Rough figures, taken from calculations and perturbed at random

approximate HSE06 predicts that the Si_C-V_C pair in diamond has a transition level above valence band (0/-1) of 1.71 eV. approximate HSE06 gives Hf substituting for Al paired with S in place of one N atom in wurtzite AlN [P63mc] a (+2/+1) level measured from the valence band maximum of 3.41 eV. approximate HSE06 predicts that the Mg-on-Ga substitution next to the N vacancy in wurtzite GaN [P63mc] has a +2/0 charge-state transition energy above the VBM of 1.05 eV. approximate HSE06 predicts that C on the O site in hexagonal La2O3 [P-3m1] has a transition level above valence band (-1/-2) of 3.63 eV. approximate HSE06 gives a complex of carbon in place of one oxygen atom and substitutional magnesium on the silicon sublattice in α-quartz SiO2 [P3221] (remark: C_O–Mg_Si(+1) may not be converged) an energy of the +1/0 transition above the valence band top of 4.78 eV. approximate HSE06 gives the C_S-V_S complex in 2H-MoS2 [P63/mmc] a E(-1/-2) − E_VBM of 1.6 eV. approximate HSE06 predicts that the Ga_Al-O_i complex in α-Al2O3 [R-3c] (remark: the host may rearrange around Ga_Al–O_i(+2)) has a ε(+2/+1) above the valence band maximum of -0.33 eV. approximate HSE06 gives the Ge_Si-P_Si complex in β-Si3N4 [P63/m] (remark: Ge_Si–P_Si(-3) has rearranged away from the named sites; some electrons of Ge_Si–P_Si(-3) may be the host's own; Ge_Si–P_Si(-5) has rearranged away from the named sites; some electrons of Ge_Si–P_Si(-5) may be the host's own; Ge_Si–P_Si(-5) may not be converged) a position of the -3/-5 level above the VBM of 6.04 eV. approximate HSE06 predicts that a single Ga atom replacing Si paired with the V_Si defect at nearest-neighbour distance in silicon (remark: at or just beyond a band edge in HSE06) has a transition level above valence band (-1/-2) of 0.35 eV. approximate HSE06 gives one Sn atom in place of a host In atom immediately neighbouring the N_O substitutional defect in crystalline InGaZnO4, with Ga and Zn ordered in rows a transition level for +1/0 relative to the VBM of 1.31 eV. approximate HSE06 gives an indium vacancy in zinc-blende InP (remark: v_In can rearrange into a lower defect) a location of ε(-2/-3) above the valence band edge of 0.83 eV. approximate HSE06 predicts that Si on the Zn sublattice as a nearest neighbour of the V_Zn defect in wurtzite ZnO has a thermodynamic charge transition level (+1/0) from the valence band of 0.28 eV. approximate HSE06 gives N on O's site next to Sr on Hf's site in monoclinic HfO2 (remark: N_O–Sr_Hf(0) has rearranged away from the named sites; the host may rearrange around N_O–Sr_Hf(0)) a transition level above valence band (0/-1) of 1.92 eV. approximate HSE06 predicts that the S_O-O_i complex in monoclinic Ga2O3 (remark: S_O–O_i(+2) has rearranged away from the named sites) has a transition level for +2/0 relative to the VBM of 2.33 eV. approximate HSE06 gives the Hf_Y substitutional defect immediately neighbouring an interstitial O atom in cubic Y2O3 a +1/-1 ionization level above the VBM of 1.39 eV. approximate HSE06 predicts that Al at a Zr site next to Sr in place of one Hf atom in Hf0.5Zr0.5O2 in hafnia's polar orthorhombic form, with Hf and Zr in alternate (001) planes (remark: the host may rearrange around Al_Zr–Sr_Hf(0); the host may rearrange around Al_Zr–Sr_Hf(-1)) has a transition level above valence band (0/-1) of 1.13 eV.